Q: What does ML-r²SCAN give for UAg2Si2 (I4/mmm)?
A: The average elastic wave velocity vm is 2.78 km/s.

Q: What does ML-r²SCAN give for Zn15Ga (P-6m2)?
A: The average elastic wave velocity vm is 2.51 km/s.

Task: estimate the ML-r2SCAN+rVV10 result for NaGaNH5 (Pbca).
Answer: average elastic wave velocity vm 2.33 km/s

Task: estimate the ML-r²SCAN result for Zr4CoNi (I422).
Answer: average elastic wave velocity vm 2.05 km/s

Q: What does ML-r²SCAN give for BaZrZn4 (F-43m)?
A: The average elastic wave velocity vm is 2.33 km/s.

Task: estimate the ML-r²SCAN result for Li4VO4F (Cc).
Answer: average elastic wave velocity vm 4.00 km/s

Q: What does ML-r²SCAN give for ZrTi4Te8 (R-3m)?
A: The average elastic wave velocity vm is 2.55 km/s.

Task: estimate the ML-r²SCAN result for Ag3AsO4Br (P4/nmm).
Answer: average elastic wave velocity vm 1.80 km/s

Q: What does ML-r²SCAN give for La2Cr3O12 (Fddd)?
A: The average elastic wave velocity vm is 2.52 km/s.

Q: What does ML-r²SCAN give for Sc8V4RhAu3 (Amm2)?
A: The average elastic wave velocity vm is 2.70 km/s.

Task: estimate the ML-r²SCAN result for Y2Rh2CuSi3 (Amm2).
Answer: average elastic wave velocity vm 4.03 km/s

Task: estimate the ML-r2SCAN+U result for Mn10CuAgF36 (P4/mmm).
Answer: average elastic wave velocity vm 3.48 km/s